Estimates for ideal, clean interfaces

ML-predicted r²SCAN+rVV10 gives Pm-3m MgAu(110) on I4/mmm TiAl3(112) a separation work of 2.29 J/m².
ML-predicted r²SCAN+rVV10 predicts that Ag$_{2}$SO$_{4}$(011) on a PbS(110) substrate has a separation work of 1.11 J/m².
ML-predicted r²SCAN+rVV10 gives LaSF(001) on a LaCuOS(102) substrate a separation work of 1.01 J/m².
ML-predicted r²SCAN+rVV10 gives Ta(110) on a BP(100) substrate (remark: this method failed a lab check: work of separation) a separation work of 4.38 J/m².
ML-predicted r²SCAN+rVV10 gives AlTaO$_{4}$(010) on a Te$_{2}$SO$_{7}$(010) substrate a separation work of 0.3 J/m².
ML-predicted r²SCAN+rVV10 gives Pd$_{7}$Se$_{4}$(010) on a Nb$_{3}$Te(100) substrate a separation work of 3.88 J/m².
ML-predicted r²SCAN+rVV10 gives Pm-3m LaMg(100) on Fd-3m HfMo2(111) a separation work of 3.01 J/m².
ML-predicted r²SCAN+rVV10 gives Ti$_{2}$O$_{3}$(0001) on a Ti$_{2}$AlN(0001) substrate a separation work of 3.19 J/m².
ML-predicted r²SCAN+rVV10 gives I41/amd Sn(110) on Cc Cu2SnS3(010) (remark: this method failed a lab check: work of separation) a separation work of 1.04 J/m².
ML-predicted r²SCAN+rVV10 gives NbIr$_{3}$(110) on an AlGaN$_{2}$(100) [wurtzite (11-20)] substrate (remark: this method failed a lab check: work of separation) a separation work of 2.76 J/m².
ML-predicted r²SCAN+rVV10 gives HfSi$_{2}$(001) on a Nb$_{3}$B$_{4}$(001) substrate a separation work of 3.74 J/m².
ML-predicted r²SCAN+rVV10 gives Fm-3m Cu(110) on Pm-3n Nb3Pt(100) a separation work of 3.86 J/m².
ML-predicted r²SCAN+rVV10 gives TiSi$_{2}$(001) [Fddd] on a hexagonal CdSe(10$\bar{1}$0) substrate (remark: this method failed a lab check: work of separation) a separation work of 1.06 J/m².
ML-predicted r²SCAN+rVV10 gives Al3Sc(111) on LiCl(001) (rock salt structure) (remark: this method failed a lab check: a work of adhesion's change between two substrates) an ideal work of separation (W$_{sep}$) of 0.33 J/m².
ML-predicted r²SCAN+rVV10 gives TaAs$_{2}$(20$\bar{1}$) on a LuS(100) substrate a separation work of 2.03 J/m².
ML-predicted r²SCAN+rVV10 predicts that Nb$_{2}$GaC(10$\bar{1}$0) on a Te(10$\bar{1}$0) substrate (remark: this method failed a lab check: work of separation) has a separation work of 1.52 J/m².